Machine-learning estimates, not calculations

At the estimated HSE06 level, the Fe_Al-Li_Al pair in α-Al2O3 (remark: shallow levels aren't counted) shows a ε(+1/0) − E_V of 0.67 eV.
At the ML-HSE06 level, the Ta_Hf-Ni_i complex in monoclinic HfO2 (P21/c) (remark: shallow levels aren't counted) shows an energy of the +3/+2 transition above the valence band top of 2.02 eV.